La4CoIn3 [No. 123]
functional: ML-DFT (r2SCAN)
reflectance (650 nm): 56 %

ZrTiV5Ag5Pt4 [No. 74]
functional: ML-DFT (r2SCAN)
reflectance (650 nm): 58 %

Sr2Zn3AgRh4 [R-3m]
functional: ML-DFT (r2SCAN)
reflectance (650 nm): 59 %

TiY7V2As2 [No. 189]
functional: ML-DFT (r2SCAN)
reflectance (650 nm): 49 %

LaCu2Zn10 [No. 69]
functional: ML-DFT (r2SCAN)
reflectance (650 nm): 68 %

Zr6In2N [No. 12]
functional: ML-DFT (r2SCAN)
reflectance (650 nm): 53 %

Hf4Cu5Si2 [No. 8]
functional: ML-DFT (r2SCAN)
reflectance (650 nm): 52 %

LaY4Al5 [No. 123]
functional: ML-DFT (r2SCAN)
reflectance (650 nm): 62 %

Ni4Al3 [No. 139]
functional: ML-DFT (r2SCAN)
reflectance (650 nm): 54 %

SrMo2Fe2 [No. 139]
functional: ML-DFT (r2SCAN)
reflectance (650 nm): 52 %

LaY4Fe5 [No. 123]
functional: ML-DFT (r2SCAN)
reflectance (650 nm): 53 %

ZrOsCuSn [No. 216]
functional: ML-DFT (r2SCAN)
reflectance (650 nm): 47 %